pretty sure the ML-estimated static dielectric constant of O11Sm4V2 is 13.9